LiHC2O2 (P-1) by ML-r²SCAN + spin-orbit coupling => linear spin-splitting coefficient for holes 0.000 eV Å
Pb<sub>4</sub>ScNb<sub>3</sub>O<sub>13</sub> (R3m) by ML-r²SCAN + spin-orbit coupling => linear spin-splitting coefficient for holes 0.155 eV Å
Hf<sub>2</sub>TiGa<sub>3</sub>As<sub>3</sub>O<sub>18</sub> (P-31c) by ML-r²SCAN + spin-orbit coupling => linear spin-splitting coefficient for holes 0.000 eV Å
Cs<sub>2</sub>(N<sub>3</sub>)Br (P4/mbm) by ML-r²SCAN + spin-orbit coupling => linear spin-splitting coefficient for holes 0.000 eV Å